Calculated results with some random noise added

zinc-blende BN in No. 216, H hopping between interstitial positions, charge state -1
functional: approximate HSE06
migration barrier (in all three dimensions): 1.41 eV

monoclinic HfO2 in P21/c, Nb on Hf's site next to interstitial O
functional: approximate HSE06
binding energy (positive if they attract) (between neutral defects): 0.96 eV

diamond cubic Si in No. 227, Sb on a lattice site adjacent to interstitial Si
functional: approximate HSE06
binding energy (positive if they attract) (Sb_Si(+1) + Si_i(+2) → Sb_Si–Si_i(+3)): -0.47 eV

4H-SiC in No. 186, B replacing Si adjacent to F at an interstitial site
functional: approximate HSE06
remark: B_Si–F_i can rearrange into a lower defect; at or just beyond a band edge in HSE06
transition level above valence band (+1/0): -0.28 eV

wurtzite GaN in P63mc, Be on Ga's site next to interstitial F
functional: approximate HSE06
remark: Be_Ga–F_i can rearrange into a lower defect
transition level above valence band (-1/-2): 2.41 eV

monoclinic HfZrO4 in No. 7, O vacancy adjacent to H at an interstitial site, ordered alloy
functional: approximate HSE06
transition level above valence band (-1/-2): 5.85 eV

hexagonal La2O3 in P-3m1, interstitial H next to interstitial O
functional: approximate HSE06
transition level above valence band (+1/-1): 1.66 eV

tetragonal ZrSiO4 in No. 141, Si vacancy adjacent to H at an interstitial site
functional: approximate HSE06
remark: v_Si can rearrange into a lower defect
binding energy (positive if they attract) (v_Si(-4) + H_i(+1) → v_Si–H_i(-3)): 3.53 eV

WSe2 in P63/mmc, Mn migration by the interstitial mechanism, bulk 2H, charge +2, unpaired electrons: 5
functional: approximate HSE06
migration barrier (within the (0 0 1) plane): 0.95 eV

wurtzite AlN in P63mc, Zr on Al's site next to a vacancy of Al
functional: approximate HSE06
transition level above valence band (-1/-2): 2.37 eV

alpha-quartz SiO2 in P3221, Mg on Si's site next to N on O's site
functional: approximate HSE06
remark: Mg_Si–N_O can rearrange into a lower defect; the host may rearrange around Mg_Si(0)
binding energy (positive if they attract) (Mg_Si(0) + N_O(+1) → Mg_Si–N_O(+1)): 4.1 eV

monoclinic ZrO2 in No. 14, Ni hopping between interstitial positions, charge state +2
functional: approximate HSE06
remark: At the highest saddle the closed shell isn't the lowest electronic state; If the spin changes on the way, to 2 unpaired electrons, the barrier in r2SCAN could be as low as 3.06 eV; If the spin changes on the way, to 2 unpaired electrons, the barrier in HSE06 could be as low as 2.79 eV
migration barrier (within the (1 0 0) plane): 3.3 eV

beta-Si3N4, Si-on-N antisite defect adjacent to Ti replacing Si
functional: approximate HSE06
remark: some electrons of Si_N–Ti_Si(-3) may be the host's own
binding energy (positive if they attract) (Si_N(-1) + Ti_Si(-2) → Si_N–Ti_Si(-3)): -0.41 eV

wurtzite ZnO, Al replacing Zn adjacent to Cu replacing Zn
functional: approximate HSE06
binding energy (positive if they attract) (Al_Zn(+1) + Cu_Zn(0) + e⁻ → Al_Zn–Cu_Zn(0)): 0.26 eV

2H-WS2 in No. 194, O replacing S adjacent to Re replacing W
functional: approximate HSE06
remark: the donor level of Re_W is probably too deep
binding energy (positive if they attract) (between neutral defects): -0.68 eV

diamond-cubic Ge in Fd-3m, Si on Ge's site next to interstitial F
functional: approximate HSE06
transition level above valence band (+1/-1): -0.17 eV

monoclinic Ga2O3, N replacing O adjacent to Si replacing Ga
functional: approximate HSE06
remark: N_O–Si_Ga(+5) is lower with its parts further apart; N_O–Si_Ga(+5) has rearranged away from the named sites; the host may rearrange around N_O–Si_Ga(+5); N_O–Si_Ga(+5) may not be converged
transition level above valence band (+5/+2): 0.68 eV

rutile GeO2, H at an interstitial site adjacent to H at an interstitial site
functional: approximate HSE06
binding energy (positive if they attract) (H_i(+1) + H_i(+1) → H_i–H_i(+2)): -0.18 eV

InGaZnO4 in P2/m, Ti migration by the interstitial mechanism, ordered crystalline, charge +4
functional: approximate r2SCAN
remark: In r2SCAN a form with the displaced host atom further from the guest, or the host further rearranged, lies up to 0.9 eV below the lowest compact form
migration barrier (along [0 1 0]): 1.69 eV

zircon-type HfSiO4 in No. 141, Al hopping between interstitial positions, charge state +3
functional: approximate HSE06
migration barrier (along [0 0 1]): 0.71 eV

zinc-blende BAs in No. 216, K hopping between interstitial positions, charge state +1
functional: approximate r2SCAN
migration barrier (in all three dimensions): 1.11 eV